Machine-learning estimates for possibly hypothetical materials.

According to ML-r2SCAN, Hf6RbN8 (space group #10) has a phonon-limited resistivity at 300 K of 65 μΩ cm.
According to ML-PBEsol, Sn4Au3Rb (space group #123) has a phonon-limited resistivity at 300 K of 24.5 μΩ cm.
At the ML-PBEsol level, SnMn3Si2 (space group #191) shows a phonon-limited resistivity at 300 K of 36.1 μΩ cm.
According to ML-r2SCAN, Hf3ZrP4 (space group Pm-3m) has a phonon-limited resistivity at 300 K of 19.4 μΩ cm.
At the ML-PBEsol + SOC level, Zn3Cu7P3Ru3O24 (space group #74) shows a phonon-limited resistivity at 300 K of 107 μΩ cm.
According to ML-r2SCAN, CaIn3Si3NiPd8 (space group #100) has a phonon-limited resistivity at 300 K of 22.2 μΩ cm.
At the ML-r2SCAN level, Ca2Tc3W (space group P63/mmc) shows a phonon-limited resistivity at 300 K of 45.2 μΩ cm.
According to ML-PBEsol, Cr2Y3Se (space group #71) has a phonon-limited resistivity at 300 K of 110 μΩ cm.
At the ML-r2SCAN level, BaMg4Al (space group Pmma) shows a phonon-limited resistivity at 300 K of 42.7 μΩ cm.
According to ML-r2SCAN, PdAs (space group #141) has a phonon-limited resistivity at 300 K of 29.9 μΩ cm.
At the ML-r2SCAN level, ScBa5S6 (space group #225) shows a phonon-limited resistivity at 300 K of 56 μΩ cm.
At the ML-r2SCAN level, InZnPdBa (space group #160) shows a phonon-limited resistivity at 300 K of 31.0 μΩ cm.
At the ML-r2SCAN level, Ga3La (space group #194) shows a phonon-limited resistivity at 300 K of 31.8 μΩ cm.
At the ML-r2SCAN level, W3Ti2N5 (space group #5) shows a phonon-limited resistivity at 300 K of 44.6 μΩ cm.
According to ML-r2SCAN, GaSc3As (space group #221) has a phonon-limited resistivity at 300 K of 41.8 μΩ cm.
At the ML-PBEsol + SOC level, ScOsGe (space group P-62m) shows a phonon-limited resistivity at 300 K of 90 μΩ cm.